Task: estimate the ML-r2SCAN result for a (211)-oriented Dy₂Ti₃Si₄ surface [No. 92].
Answer: electron work function 3.7 eV

Q: What does ML-r²SCAN+rVV10 with HSE06 band edges give for P63/mmc AgCoO2(10-10) on Pmmn CrSBr(001)?
A: The E_v(AgCoO₂) - E_v(CrSBr) is 0.1 eV.